Approximate values from a learned model for known or invented materials (not first-principles results)

[ML-DFT (r2SCAN)] tetragonal Ni5Ga6PuY (P4/nbm): interband part of Im ε(ω) at a photon energy of 5 eV = 8.9
[ML-DFT (r2SCAN)] tetragonal Bi2La2Ca (P4/mbm): V/N = 34.2 A^3/atom